The following values are all machine-learning estimates of the named functional's results, rather than calculations or measurements. Some random noise has been added.

Estimated defect-pair binding energy for chlorine substituting for S with an adsorbed platinum atom as its nearest neighbour in MoS2 monolayer (remark: all defects neutral) (ML-estimated HSE06 hybrid DFT): 2.8 eV.
Evaluating the pair binding energy for neutral defects (positive means attraction) for the Pt_i–H_S center in molybdenite (MoS2) (P63/mmc) with ML-estimated HSE06 hybrid DFT gives 1.21 eV.
If you need the binding energy for neutral defects (energy cost of separating the pair) for the Nb(Ga)–Ag(i) pair in zincblende GaP, ML-estimated HSE06 hybrid DFT gives about 1.1 eV.
If ML-estimated HSE06 hybrid DFT is used for interstitial Nb next to interstitial Zr in ZrSiO4 (I41/amd), the resulting pair binding energy (neutral defects, energy released on pairing) is 0.2 eV.
Using ML-estimated HSE06 hybrid DFT, we find that the pair binding energy (neutral pair from neutral constituents, energy cost of separating the pair) for a pair made of a missing S atom and an Al atom occupying a Zn lattice site in zinc-blende ZnS (F-43m, no. 216) is 1.0 eV.
Property: binding energy (positive if they attract) (between neutral defects); system: Sc on Zn's site next to interstitial C in ZnTe (F-43m); ML-estimated HSE06 hybrid DFT value: 2.7 eV.
We report the ML-estimated HSE06 hybrid DFT binding energy of the complex (energy cost of separating the pair) for neutral pair from neutral constituents for a Br substitutional on O neighboring Au at an interstitial site (Br_O–Au_i) in monoclinic hafnium oxide as 2.7 eV.
The ML-estimated HSE06 hybrid DFT functional places the binding energy for neutral pair from neutral constituents (isolated defects minus complex) for an Al–Mo defect pair (Al$_{\mathrm{Zn}}$–Mo$_{\mathrm{i}}$) in zinc oxide at 0.8 eV.
For reference, the ML-estimated HSE06 hybrid DFT pair binding energy (energy released on pairing) for neutral defects for a vacancy of O next to Te on O's site in monoclinic ZrO2 (P21/c) is 0.7 eV.
At the ML-estimated HSE06 hybrid DFT level, the pairing energy for neutral defects (isolated defects minus complex) for the complex formed by a Ru-on-Zn substitution and interstitial Ti in wurtzite OZn (P63mc) is 3.1 eV.
